# Approximate values from a learned model for materials that may not exist

With ML-r2SCAN + SOC, we obtain for Li2Ti4O9 (C2/m) a valence spin splitting of 0.00 meV.
With ML-r2SCAN + SOC, we obtain for LiPt₂Se₃ (P3̄m1) a valence spin splitting of 0.00 meV.
With ML-r2SCAN + SOC, we obtain for Co2TeO6 (P42/mnm) a valence spin splitting of 0.00 meV.
With ML-r2SCAN + SOC, we obtain for K₅Y₆Er₄Ag₅S₂₀ (Cmcm) a valence spin splitting of 0.00 meV.